Output of a DFT surrogate for real and hypothetical materials (not calculations).

Calculations on the a-SiO2/actinium oxide/a-HfO2 heterostructure with an interlayer cation sheet density of 3.6×10¹⁴ cm⁻² with ML-DFT (r2SCAN) (remark: a learned potential made the glass; this method failed a lab check; the HfO2 is largely crystalline) yield a ΔVT of -0.599 V.

Calculations on amorphous SiO2/HfO2 with a mixed-oxide dipole layer (50% P, 50% Mg, 3.6×10¹⁴ cations/cm²) with ML-DFT (r2SCAN) (remark: a learned potential made the glass; this method failed a lab check; the HfO2 is largely crystalline) yield a ΔVT of -0.331 V.

With ML-DFT (r2SCAN), we obtain for SiO2/HfO2 (amorphous, oxide dipole layer with V/Bi = 75/25) (remark: a learned potential made the glass; this method failed a lab check; the HfO2 is largely crystalline) a ΔVT of -0.370 V.

Calculations on SiO2/HfO2 (amorphous, oxide dipole layer with Ga/Mo = 50/50) with ML-DFT (r2SCAN) (remark: a learned potential made the glass; this method failed a lab check; the HfO2 is largely crystalline) yield a ΔVT of -0.018 V.

With ML-DFT (r2SCAN), we obtain for SiO2/HfO2 (amorphous, oxide dipole layer with Ho/Be = 75/25) (remark: a learned potential made the glass; this method failed a lab check; the HfO2 is largely crystalline) a ΔVT of -0.279 V.

Calculations on amorphous SiO2/HfO2 with a mixed-oxide dipole layer (50% P, 50% Yb, 10.9×10¹⁴ cations/cm²) with ML-DFT (r2SCAN) (remark: a learned potential made the glass; this method failed a lab check; the HfO2 is largely crystalline) yield a ΔVT of -0.230 V.

Calculations on SiO2/HfO2 (amorphous, oxide dipole layer with Pa/Zr = 75/25) with ML-DFT (r2SCAN) (remark: a learned potential made the glass; this method failed a lab check; the HfO2 is largely crystalline) yield a ΔVT of -0.163 V.

Calculations on amorphous SiO2/HfO2 with an oxide layer of 75% Be and 25% W with ML-DFT (r2SCAN) (remark: a learned potential made the glass; this method failed a lab check; the HfO2 is largely crystalline) yield a ΔVT of 0.095 V.

Calculations on SiO2/HfO2 (amorphous, oxide dipole layer with Be/Gd = 75/25) with ML-DFT (r2SCAN) (remark: a learned potential made the glass; this method failed a lab check; the HfO2 is largely crystalline) yield a ΔVT of -0.089 V.

Calculations on amorphous SiO2/HfO2 with an oxide layer of 75% Ba and 25% B with ML-DFT (r2SCAN) (remark: a learned potential made the glass; this method failed a lab check; the HfO2 is largely crystalline) yield a ΔVT of -1.221 V.

With ML-DFT (r2SCAN), we obtain for amorphous SiO2/HfO2 with an oxide layer of 75% Rb and 25% La (remark: a learned potential made the glass; this method failed a lab check; the HfO2 is largely crystalline) a ΔVT of -1.813 V.

Calculations on SiO2/HfO2 (amorphous, oxide dipole layer with Y/In = 75/25) with ML-DFT (r2SCAN) (remark: a learned potential made the glass; this method failed a lab check; the HfO2 is largely crystalline) yield a ΔVT of -0.330 V.

Calculations on an amorphous SiO2–HfO2 dielectric stack incorporating an interlayer of cerium oxide with ML-DFT (r2SCAN) (remark: a learned potential made the glass; this method failed a lab check; the HfO2 is largely crystalline) yield a ΔVT of -0.486 V.

Calculations on SiO2/HfO2 (amorphous, oxide dipole layer with Yb/Lu = 75/25) with ML-DFT (r2SCAN) (remark: a learned potential made the glass; this method failed a lab check; the HfO2 is largely crystalline) yield a ΔVT of -0.262 V.

With ML-DFT (r2SCAN), we obtain for SiO2/HfO2 (amorphous, oxide dipole layer with Nb/Yb = 50/50) (remark: a learned potential made the glass; this method failed a lab check; the HfO2 is largely crystalline) a ΔVT of -0.084 V.

With ML-DFT (r2SCAN), we obtain for SiO2/HfO2 (amorphous, oxide dipole layer with Mo/V = 75/25) (remark: a learned potential made the glass; this method failed a lab check; the HfO2 is largely crystalline) a ΔVT of -0.240 V.

Calculations on SiO2/HfO2 (amorphous, oxide dipole layer with Gd/Ce = 75/25) with ML-DFT (r2SCAN) (remark: a learned potential made the glass; this method failed a lab check; the HfO2 is largely crystalline) yield a ΔVT of -0.478 V.

Calculations on SiO2/HfO2 (amorphous, oxide dipole layer with Eu/In = 75/25) with ML-DFT (r2SCAN) (remark: a learned potential made the glass; this method failed a lab check; the HfO2 is largely crystalline) yield a ΔVT of -0.361 V.

Calculations on the a-SiO2/tantalum oxide/a-HfO2 heterostructure with an interlayer cation sheet density of 3.6×10¹⁴ cm⁻² with ML-DFT (r2SCAN) (remark: a learned potential made the glass; this method failed a lab check; the HfO2 is largely crystalline) yield a ΔVT of -0.220 V.

With ML-DFT (r2SCAN), we obtain for SiO2/HfO2 (amorphous, oxide dipole layer with Li/Nb = 75/25) (remark: a learned potential made the glass; this method failed a lab check; the HfO2 is largely crystalline) a ΔVT of -0.805 V.

Calculations on amorphous SiO2/HfO2 with an oxide layer of W, at 3.6×10¹⁴ cations/cm² with ML-DFT (r2SCAN) (remark: a learned potential made the glass; this method failed a lab check; the HfO2 is largely crystalline) yield a ΔVT of -0.222 V.

Calculations on SiO2/HfO2 (amorphous, oxide dipole layer with C/Y = 50/50) with ML-DFT (r2SCAN) (remark: a learned potential made the glass; this method failed a lab check; the HfO2 is largely crystalline) yield a ΔVT of -0.421 V.

With ML-DFT (r2SCAN), we obtain for amorphous SiO2/HfO2 with an oxide layer of 50% Be and 50% Tm (remark: a learned potential made the glass; this method failed a lab check; the HfO2 is largely crystalline) a ΔVT of -0.133 V.

Calculations on SiO2/HfO2 (amorphous, oxide dipole layer with Ag/Ta = 75/25) with ML-DFT (r2SCAN) (remark: a learned potential made the glass; this method failed a lab check; the HfO2 is largely crystalline) yield a ΔVT of -0.857 V.

Calculations on SiO2/HfO2 (amorphous, oxide dipole layer with Sn/Ac = 75/25) with ML-DFT (r2SCAN) (remark: a learned potential made the glass; this method failed a lab check; the HfO2 is largely crystalline) yield a ΔVT of -0.219 V.

With ML-DFT (r2SCAN), we obtain for SiO2/HfO2 (amorphous, oxide dipole layer with N/Zr = 50/50) (remark: a learned potential made the glass; this method failed a lab check; the HfO2 is largely crystalline) a ΔVT of -0.443 V.

Calculations on SiO2/HfO2 (amorphous, oxide dipole layer with In/Lu = 50/50) with ML-DFT (r2SCAN) (remark: a learned potential made the glass; this method failed a lab check; the HfO2 is largely crystalline) yield a ΔVT of -0.171 V.

With ML-DFT (r2SCAN), we obtain for SiO2/HfO2 (amorphous, oxide dipole layer with V/Zr = 50/50) (remark: a learned potential made the glass; this method failed a lab check; the HfO2 is largely crystalline) a ΔVT of -0.164 V.

With ML-DFT (r2SCAN), we obtain for amorphous SiO2/HfO2 with a mixed-oxide dipole layer (50% P, 50% Zr, 10.9×10¹⁴ cations/cm²) (remark: a learned potential made the glass; this method failed a lab check; the HfO2 is largely crystalline) a ΔVT of -0.293 V.

With ML-DFT (r2SCAN), we obtain for an amorphous SiO2–HfO2 dielectric stack incorporating an interlayer of lead oxide (remark: a learned potential made the glass; this method failed a lab check; the HfO2 is largely crystalline) a ΔVT of -0.914 V.

Calculations on the a-SiO2/beryllium oxide/a-HfO2 heterostructure with an interlayer cation sheet density of 10.9×10¹⁴ cm⁻² with ML-DFT (r2SCAN) (remark: a learned potential made the glass; this method failed a lab check; the HfO2 is largely crystalline) yield a ΔVT of 0.054 V.

With ML-DFT (r2SCAN), we obtain for SiO2/HfO2 (amorphous, oxide dipole layer with Ba/Tm = 50/50) (remark: a learned potential made the glass; this method failed a lab check; the HfO2 is largely crystalline) a ΔVT of -0.888 V.